These calculated values have been blurred a little, so none is exact

According to approximate HSE06, a pair made of a calcium-for-aluminum substitution and a silicon-for-aluminum substitution (Ca_{Al}–Si_{Al}) in AlN has a binding energy (positive if they attract) (between neutral defects) of 5.13 eV.
According to approximate HSE06, a pair made of an aluminum-for-hafnium substitution and a gallium-for-hafnium substitution (Al_{Hf}–Ga_{Hf}) in HfZrO4 (Pc) (an ordered alloy) has a binding energy (positive if they attract) (Al_Hf(-1) + Ga_Hf(-1) → Al_Hf–Ga_Hf(-2)) of 0.16 eV.
At the approximate HSE06 level, a pair made of selenium on a lattice site and a lattice vacancy (Se_{Si}–V_{Si}) in Si shows a binding energy (positive if they attract) (Se_Si(+1) + v_Si(-1) → Se_Si–v_Si(0)) of 2.85 eV.
At the approximate HSE06 level, Al on In's site next to Ga on In's site in bixbyite In2O3 (Ia-3) shows a binding energy (positive if they attract) (Al_In(+1) + Ga_In(0) → Al_In–Ga_In(+1)) of -0.42 eV.
At the approximate HSE06 level, a pair made of a barium-for-hafnium substitution and a strontium-for-hafnium substitution (Ba_{Hf}–Sr_{Hf}) in baddeleyite-type HfO2 shows a binding energy (positive if they attract) (Fermi level at the conduction band's bottom) of -0.82 eV.
At the approximate HSE06 level, a pair made of a tantalum-for-zirconium substitution and a zirconium monovacancy (Ta_{Zr}–V_{Zr}) in monoclinic ZrO2 (remark: the host may rearrange around Ta_Zr–v_Zr(+1); the host may rearrange around v_Zr(0); v_Zr can rearrange into a lower defect) shows a binding energy (positive if they attract) (Ta_Zr(+1) + v_Zr(0) → Ta_Zr–v_Zr(+1)) of 0.28 eV.
According to approximate HSE06, a pair made of a fluorine-for-carbon substitution and a phosphorus-for-silicon substitution (F_{C}–P_{Si}) in 4H-SiC has a binding energy (positive if they attract) (Fermi level at the valence band's top) of -1.47 eV.
According to approximate HSE06, a pair made of a germanium-for-silicon substitution and a titanium-for-silicon substitution (Ge_{Si}–Ti_{Si}) in β-Si3N4 (remark: Ge_Si–Ti_Si(-3) has rearranged away from the named sites; some electrons of Ge_Si–Ti_Si(-3) may be the host's own) has a binding energy (positive if they attract) (Ge_Si(-2) + Ti_Si(-1) → Ge_Si–Ti_Si(-3)) of -0.83 eV.